Properties predicted by machine learning (not first-principles results).

CsPO₃ in C222₁ was studied in ML-r2SCAN+U, where its mean phonon frequency equals 436 cm-1. Ba₂MgErAs in P1̄ was studied in ML-r2SCAN+rVV10, where its mean phonon frequency equals 101 cm-1. Within ML-r2SCAN+rVV10, ZnNp₂O₂F₈ in P1̄ is found to have a mean phonon frequency of 269 cm-1. C₁₀H₈CoCl₆O₄S₂ in P1̄ was studied in ML-r2SCAN+rVV10, where its mean phonon frequency equals 830 cm-1. Within ML-r²SCAN, Al₆(InO₃)₅F₃ in P6₃/m is found to have a mean phonon frequency of 408 cm-1. Within ML-r²SCAN, Sr₂Si₃O₈ in C2/m is found to have a mean phonon frequency of 459 cm-1. Within ML-r²SCAN, NpAs₇PRu₇ in P4̄m2 is found to have a mean phonon frequency of 193 cm-1. Within ML-r2SCAN+rVV10, Sr₄Te₃ in Pnnm is found to have a mean phonon frequency of 93 cm-1. Ba₄Zr₄O₁₁ in P1 was studied in ML-r²SCAN, where its mean phonon frequency equals 269 cm-1. CdIn4Sb4Se in R3m was studied in ML-r2SCAN+rVV10, where its mean phonon frequency equals 117 cm-1. Ag₃In₂AlSe₆ in Pbam was studied in ML-r²SCAN, where its mean phonon frequency equals 132 cm-1. Ti₂Sn₃O₁₀ in Cmmm was studied in ML-r²SCAN, where its mean phonon frequency equals 383 cm-1. Bi₂ZrTe₅ in Pnma was studied in ML-r²SCAN, where its mean phonon frequency equals 94 cm-1. Within ML-r2SCAN+U, Ca₅Cr₃O₁₂Br in P6₃ is found to have a mean phonon frequency of 346 cm-1. SrNi₂P in Pnma was studied in ML-r²SCAN, where its mean phonon frequency equals 192 cm-1. Rb₂KMoF₆ in Fm3̄m was studied in ML-r2SCAN+U, where its mean phonon frequency equals 194 cm-1.